These calculated values have been blurred a little, so none is exact.

Going by approximate HSE06, the binding energy (positive if they attract) (between neutral defects) for C on Ga's site next to In on Ga's site in wurtzite GaN (P63mc) should be about 0.6 eV.
Question: For the rhombohedral Ba2BiSbO6 (0001)/hexagonal PbI2 (0001) [4H polytype] heterointerface, what is the conduction offset (film less substrate) in approximate r2SCAN+rVV10 with HSE06 band edges? Answer: 2.66 eV.
The binding energy (positive if they attract) (O_S(0) + v_Mo(0) → O_S–v_Mo(0)) that approximate HSE06 assigns to the (V_Mo + O_S) complex in molybdenite (MoS2) (P6_3/mmc, #194) is about 0.76 eV.
For a system consisting of Si replacing Al or Ga at the interface of AlAs grown on GaAs(001) (impurity sheet density 0.78×10¹⁴ cm⁻²), the approximate r²SCAN segregation energy (from the interior of AlAs) is about -0.03 eV.
[approximate HSE06] The metastable transition level below conduction band (-1/-2) for the (La_Zr + Al_Hf) complex in ZrHfO4 (Pc, #7, chemically ordered alloy) (remark: Al_Hf–La_Zr can rearrange into a lower defect) is 4.0 eV.
Modelling the AgMg (110)–Mo2C (101) interface with approximate r2SCAN+rVV10, one finds that the work of separation is 2.14 J/m².
[approximate dielectric-dependent hybrid + SOC] The hole barrier from the first layer into the second for β-Al1.25Ga0.75O3/β-In0.25Ga1.75O3 on β-Ga2O3(010) (remark: this method failed a lab check: barrier for holes) is -0.30 eV.
The predicted metastable transition level above valence band (0/-1) for the (Sr_Hf + Si_Hf) complex in monoclinic HfO2 (P2_1/c, #14) (remark: the host may rearrange around Si_Hf–Sr_Hf(0)), using approximate HSE06, is about 1.90 eV.
Note that the approximate r2SCAN with HSE06 band edges electron barrier for Ru2Si on Si (110), with Te segregated at the interface (remark: this method failed its lab check) is 0.46 eV.
